{"formula": "Ba2HgTeO6", "sg": "R-3", "xc": "ML-DFT-HSE06", "estimated bandgap [eV]": 1.64}
{"formula": "Li2Ca2BiSb", "sg": "P-6m2", "xc": "ML-HSEsol", "estimated bandgap [eV]": 0.87}
{"formula": "ordered CaSnTe1.5Se0.5", "sg": "P21/m", "xc": "ML-HSE06+D3", "estimated bandgap [eV]": 0.94}
{"formula": "Rb2ScTe3", "sg": "Cmcm", "xc": "ML-DFT-HSE06", "estimated bandgap [eV]": 0.00}